Machine-learning estimates, not calculations

compound & theory & work of interfacial separation [J m-2] \\
\hline
Mo$_{3}$B$_{2}$(100) deposited on FeAl$_{3}$Si$_{2}$(100) & estimated r2SCAN+rVV10 & 4.1 \\
ThTe(110) deposited on V$_{6}$Si$_{5}$(011) & estimated r2SCAN+rVV10 & 2.2 \\